Formula; Method; Remark; Gate threshold voltage shift [V]
amorphous SiO2/HfO2 with an oxide layer of 75% Ga and 25% Mo; ML-r2SCAN meta-GGA; "a learned potential made the glass; this method failed a lab check; the HfO2 is largely crystalline"; 0.092
stack with a mixed oxide of radium (50%) and indium (50%) between amorphous SiO₂ and amorphous HfO₂; ML-r2SCAN meta-GGA; "a learned potential made the glass; this method failed a lab check; the HfO2 is largely crystalline"; -0.838
stack with a mixed oxide of silver (50%) and calcium (50%) between amorphous SiO₂ and amorphous HfO₂; ML-r2SCAN meta-GGA; "a learned potential made the glass; this method failed a lab check; the HfO2 is largely crystalline"; -1.032
stack with a mixed oxide of tantalum (75%) and dysprosium (25%) between amorphous SiO₂ and amorphous HfO₂; ML-r2SCAN meta-GGA; "a learned potential made the glass; this method failed a lab check; the HfO2 is largely crystalline"; -0.148
stack with a mixed oxide of polonium (50%) and yttrium (50%) between amorphous SiO₂ and amorphous HfO₂; ML-r2SCAN meta-GGA; "a learned potential made the glass; this method failed a lab check; the HfO2 is largely crystalline"; -0.736
stack with a mixed oxide of antimony (50%) and barium (50%) between amorphous SiO₂ and amorphous HfO₂; ML-r2SCAN meta-GGA; "a learned potential made the glass; this method failed a lab check; the HfO2 is largely crystalline"; -0.942
stack with a mixed oxide of calcium (50%) and zirconium (50%) between amorphous SiO₂ and amorphous HfO₂; ML-r2SCAN meta-GGA; "a learned potential made the glass; this method failed a lab check; the HfO2 is largely crystalline"; -0.494
stack with a mixed oxide of calcium (75%) and germanium (25%) between amorphous SiO₂ and amorphous HfO₂; ML-r2SCAN meta-GGA; "a learned potential made the glass; this method failed a lab check; the HfO2 is largely crystalline"; -0.689
amorphous SiO₂/HfO₂ stack with an oxide layer whose cations are 50% indium and 50% magnesium at a combined areal density of 10.9×10¹⁴ cm⁻²; ML-r2SCAN meta-GGA; "a learned potential made the glass; this method failed a lab check; the HfO2 is largely crystalline"; -0.270
stack with a mixed oxide of praseodymium (50%) and strontium (50%) between amorphous SiO₂ and amorphous HfO₂; ML-r2SCAN meta-GGA; "a learned potential made the glass; this method failed a lab check; the HfO2 is largely crystalline"; -0.948
stack with a mixed oxide of lead (75%) and niobium (25%) between amorphous SiO₂ and amorphous HfO₂; ML-r2SCAN meta-GGA; "a learned potential made the glass; this method failed a lab check; the HfO2 is largely crystalline"; -0.725
stack with a mixed oxide of scandium (50%) and technetium (50%) between amorphous SiO₂ and amorphous HfO₂; ML-r2SCAN meta-GGA; "a learned potential made the glass; this method failed a lab check; the HfO2 is largely crystalline"; -0.217